These calculated values have been blurred a little, so none is exact.

In the approximate HSE06 description of germanium sitting on gallium or indium sites where the In$_{0.5}$Ga$_{0.5}$P layer meets the underlying GaAs(001) (incorporated dose: 1.56x10^14 at/cm2), the segregation energy (from the interior of In0.5Ga0.5P) is -0.18 eV.
The short answer is that the approximate r²SCAN migration barrier (within the (0 0 1) plane) for vacancy-mediated O diffusion on the Se sublattice in bulk 2H-tungsten(IV) selenide (net charge 0) is 3.11 eV.
Going by approximate HSE06, the migration barrier (in all three dimensions) for vacancy-mediated O diffusion on the Si sublattice in diamond-cubic elemental silicon (net charge 0, unpaired electrons: 2) (remark: If the spin changes on the way, to 0 unpaired electrons, the barrier in r2SCAN could be as low as 1.97 eV; If the spin changes on the way, to 0 unpaired electrons, the barrier in HSE06 could be as low as 2.16 eV; In r2SCAN, in the smaller cell, this record's own spin lies at only 1.89 eV at the highest saddle of the path with 0 unpaired electrons) should be about 2.7 eV.
Based on approximate r²SCAN, the transition level above valence band (-1/-2) for Si on Ge's site next to a vacancy of Ge in diamond-cubic Ge (Fd-3m) is estimated at 0.09 eV.
Based on approximate LDA (VASP, on a learned potential's structure, mesh ang: 32), the segregation energy per defect for a Σ3(111) grain boundary in Rh with S at interstitial site 1 is estimated at -0.71 eV.
For the Ti$_{\mathrm{Hf}}$-N$_{\mathrm{O}}$ associate in m-hafnium(IV) oxide, the approximate HSE06 transition level above valence band (-1/-2) is 4.21 eV.
